Surrogate-model predictions

Compound, Symmetry, System, Method, Neutral complex dissociation energy [eV]
monoclinic HfO2, P21/c, interstitial nickel beside lanthanum at a hafnium site, ML-HSE06, 3.11